Output of a DFT surrogate for known or invented materials.

When C11H9N5OTe [P-1, no. 2] is calculated with ML-r²SCAN+rVV10, the average electron effective mass is 4.7 m_e.

We ran ML-r²SCAN+rVV10 on Ba4PdPtTe5 [R-3m, no. 166] and found that its predicted band gap is 0.35 eV.

When amorphous Sb46As19Te17S18 is calculated with ML-r²SCAN+rVV10 (remark: a learned potential made the glass), the mass density (ρ) is 5.39 g/cc.

When As4BeGe2Hg(100) [I-42m, no. 121] is calculated with ML-r²SCAN+rVV10, the surface energy per unit area is 0.77 J/m².

When SrTb2Te4 (strontium terbium telluride) [R3m, no. 160] is calculated with ML-r2SCAN meta-GGA, the low-frequency dielectric constant is 16.6.

When GeTe glass (atomic ratio Ge:Te = 47:53) is calculated with ML-HSE06 hybrid DFT (remark: a learned potential made the glass), the predicted energy gap excluding band tails is 1.21 eV.

We ran ML-HSE06 hybrid DFT on O3SeZr2 [I4/mmm, no. 139] and found that its predicted band gap is 2.34 eV.

We ran ML-r²SCAN+rVV10 on amorphous B64Sr18Ni18 oxide (remark: a learned potential made the glass) and found that its ΔEf is -2.58 eV atom⁻¹.

We ran ML-r²SCAN+rVV10 on B2F8KTl [R-3, no. 148] and found that its average electron effective mass is 0.97 m_e.

We ran ML-RPBE on AlLiN4Si2(210) [Pbca, no. 61] and found that its ΔE_NH* (RPBE) is 0.61 eV.

We ran ML-r2SCAN meta-GGA on SrNbO3 (strontium niobium oxide) [Cmce, no. 64] and found that its shear modulus is 78 GPa.

We ran ML-r²SCAN+U on Mg5VO6 (magnesium vanadium oxide) [C2/m, no. 12] (remark: without LO-TO splitting) and found that its highest-frequency Γ mode without LO–TO splitting is 601 1/cm.

When Zr3Ni4Ge2 (zirconium nickel germanide) [P-62m, no. 189] is calculated with ML-r2SCAN meta-GGA, the bulk modulus K is 166 GPa.

When Br in an hcp Co matrix (T = 650 K) is calculated with ML-r2SCAN meta-GGA, the GB segregation free energy is -1.10 eV.

We ran ML-r2SCAN meta-GGA on the (211) facet of Sr2HoReO6 (strontium holmium rhenium oxide) [Fm-3m, no. 225] and found that its workfunction is 3.08 eV.

When Sc2Ti2V6C9 (scandium titanium vanadium carbide) [Cm, no. 8] is calculated with ML-r2SCAN meta-GGA, the Drude plasma frequency is 2.66 eV.